## OsO2 on a N-terminated diamond(100) substrate
ML-r2SCAN with HSE06 band edges results
remark: this method failed a lab check
n-type barrier height: 3.38 eV

## Fe3Ge on an AlSb(110) substrate
ML-r2SCAN with HSE06 band edges results
remark: this method failed a lab check
n-type barrier height: 0.86 eV

## AuAl2 on β-Ga2O3(100)
ML-r2SCAN with HSE06 band edges results
remark: this method failed a lab check
n-type barrier height: 0.08 eV

## VB on an InP(100) substrate
ML-r2SCAN with HSE06 band edges results
remark: this method failed a lab check
n-type barrier height: 0.36 eV

## Nb2AlC on GaAs(001)
ML-r2SCAN with HSE06 band edges results
remark: this method failed a lab check
n-type barrier height: 0.42 eV

## La2Ni3 on an AlN(0001) substrate
ML-r2SCAN with HSE06 band edges results
remark: this method failed a lab check
n-type barrier height: 2.62 eV

## Er5Ga3 on an AlAs(001) substrate
ML-r2SCAN with HSE06 band edges results
remark: this method failed a lab check; 4f levels left out
n-type barrier height: 0.39 eV

## YNi3 on an AlGaN2(0001) substrate
ML-r2SCAN with HSE06 band edges results
remark: this method failed a lab check
n-type barrier height: 1.61 eV